Neural-network predictions for known or invented materials.

amorphous lanthanum magnesium oxynitride (Mg/(La+Mg) = 0.39, N/(N+O) = 0.38) | an ML model of a learned potential | mass density 5.12 g/cm³
Mg2CdS3 [C2/m], neutral S vacancy, S-rich | ML-r²SCAN+rVV10 | formation energy E<sub>f</sub> 3.49 eV
LiBaLuO<sub>3</sub> [P1] | ML-r²SCAN | electron band mass 0.85 m₀
rhombohedral SmAlO<sub>3</sub> | ML-r²SCAN, without spin-orbit coupling, averaged at 300 K, over all directions | average hole effective mass 1.70 m₀
Ag<sub>2</sub>NiCoF<sub>7</sub> [Imma] | ML-r²SCAN+U (remark: without LO-TO splitting) | maximum zone-center phonon frequency (no LO-TO splitting) 566 cm⁻¹
Mn<sub>2</sub>VS<sub>3</sub> [R-3c] | ML-r²SCAN+rVV10 | predicted energy band gap 1.15 eV
La<sub>2</sub>Ga<sub>2</sub>In<sub>2</sub>O [I4/mmm] | ML-r²SCAN | ΔE<sub>f</sub> -1.21 eV per atom
rosenhahnite (Ca<sub>3</sub>Si<sub>3</sub>O<sub>8</sub>(OH)<sub>2</sub>) | ML-r²SCAN | valence-band hole effective mass 10.4 m₀
rhombohedral AlF<sub>3</sub>(10-14)/HfO<sub>2</sub>(010) (Pbca) | ML-r²SCAN+rVV10 (remark: this method failed a lab check) | interface separation energy 2.11 J/m^2
CsLa<sub>4</sub>Y<sub>2</sub>PO<sub>12</sub>(20-1) surface [Cc] | ML-r²SCAN | surface formation energy 0.82 J/m^2
V13Mn2 [P-1], (-111) surface | ML-r²SCAN | surface formation energy 2.53 J/m^2
Ag<sub>3</sub>AsS<sub>3</sub> [P2<sub>1</sub>3] | ML-r²SCAN | valence-band hole effective mass 2.48 m₀
Fm-3m GeTe(111) on Pmmn Cu3Sn(100) | ML-r²SCAN+rVV10 (remark: this method failed a lab check) | interface separation energy 1.02 J/m^2
anti-CdI2-structured Ta<sub>2</sub>C(0001) with a Cd(0001) overlayer | ML-r²SCAN+rVV10 (remark: this method failed a lab check) | work of interfacial separation per unit area 2.85 J/m^2
Sc<sub>6</sub>MoO<sub>12</sub> [R-3] | ML-r²SCAN | predicted energy band gap 2.78 eV
Bi<sub>2</sub>Te<sub>3</sub> monolayer supported on Pt(110) | ML-r²SCAN+rVV10 with HSE06 band edges (remark: this method failed a lab check) | E<sub>c</sub> − E<sub>F</sub> at the interface -0.45 eV
Na2HfTe3 [C2/m] | ML-r²SCAN | electron band mass 0.77 m₀
Mg<sub>6</sub>Ga<sub>2</sub>BiSb<sub>3</sub>N<sub>12</sub> [C2/m], O on the Mg site, under the most favorable growth conditions for the defect | ML-r²SCAN+rVV10 with HSE06 band edges (remark: further charges may be stable) | formation energy (E<sub>F</sub> = E<sub>g</sub>/2) 4.01 eV
In<sub>2</sub>C(0001) surface [P-3m1] | ML-r²SCAN | surface formation energy 0.25 J/m^2
interface of InAs with In<sub>0.375</sub>Ga<sub>0.625</sub>As on In<sub>0.25</sub>Al<sub>0.75</sub>As(001) | ML-HSE06 + SOC (remark: this method failed a lab check) | ΔE<sub>v</sub> (InAs relative to In<sub>0.375</sub>Ga<sub>0.625</sub>As) 0.20 eV
ordered Nb<sub>0.875</sub>Ta<sub>0.125</sub>N [Fm-3m] | ML-r²SCAN | G 149 GPa
amorphous Hf<sub>0.34</sub>Zr<sub>0.25</sub>Al<sub>0.23</sub>Sc<sub>0.18</sub>O<sub>1.8</sub> | ML-r²SCAN with HSE06's shift (remark: a learned potential made the glass; this method failed a lab check) | predicted Tauc optical gap 5.38 eV
cubic Pd(100) on a cubic Ca<sub>4</sub>Al<sub>6</sub>O<sub>13</sub>(100) substrate | ML-r²SCAN+rVV10 with HSE06 band edges (remark: this method failed a lab check) | E<sub>c</sub> − E<sub>F</sub> at the interface 2.52 eV
crystalline OsW gate on a-Al<sub>2</sub>O<sub>3</sub> | ML-r²SCAN (remark: a learned potential made the glass; this method failed a lab check) | effective workfunction Φ<sub>eff</sub> 4.67 eV